Learned estimates of DFT results (not simulated directly).

Calculations on TlAlO2 [R-3m] with ML-DFT (r2SCAN) yield an estimated band gap Eg of 0.40 eV. With ML-r2SCAN+rVV10, we obtain for PtS2 [Pbca] (at 300 K) a phonon thermal conductivity of the isotopically pure crystal of 49 W m-1 K-1. With ML-DFT (r2SCAN), we obtain for CaSi deposited on GaN (000-1) an areal energy density of the interface of 0.87 J/m². With ML-r2SCAN+rVV10, we obtain for amorphous Si41Te25B18Zr16 oxide (remark: a learned potential made the glass) a density (d) of 3.60 g/cm³.